compound & theory & ideal work of separation (unrelaxed) [J m-2] \\
\hline
HfTe$_2$/MoSi$_2$N$_4$ monolayer contact & ML-r2SCAN+rVV10 & 0.27 \\
Mo (111)/HfS$_2$ monolayer contact & ML-r2SCAN+rVV10 & 2.15 \\
Cu$_3$Au (111)/MoSe$_2$ monolayer contact & ML-r2SCAN+rVV10 & 0.79 \\
MoSi$_2$ (110)/GeS monolayer contact & ML-r2SCAN+rVV10 & 1.44 \\